Learned estimates of DFT results for possibly hypothetical materials

| Compound | Space group | Method | Remark | Estimated bandgap [eV] |
|---|---|---|---|---|
| NdPtIn | P63mc | ML-r²SCAN | 4f levels left out | 0.00 |